Estimated by a model fitted to DFT

Calculations on Co$_{2}$MnSi(111) [Fm$\bar{3}$m]/AlAs(111)A [F$\bar{4}$3m] with ML-predicted r²SCAN+rVV10 (remark: this method failed a lab check: work of separation) yield a work of separation of 2.69 J m-2.
With ML-predicted r²SCAN+rVV10, we obtain for R-3m Cs2O(10-14) on R-3m RbLaS2(10-11) a work of separation of 0.45 J m-2.
Calculations on Ti$_{3}$Se$_{4}$(11$\bar{2}$0) [P6$_{3}$/m]/ZrSi$_{2}$(021) [Cmcm] with ML-predicted r²SCAN+rVV10 yield a work of separation of 1.22 J m-2.
With ML-predicted r²SCAN+rVV10, we obtain for Ba$_{2}$Nb$_{5}$O$_{9}$(001) [P4/mmm]/NiB(010) [Cmcm] a work of separation of 1.9 J m-2.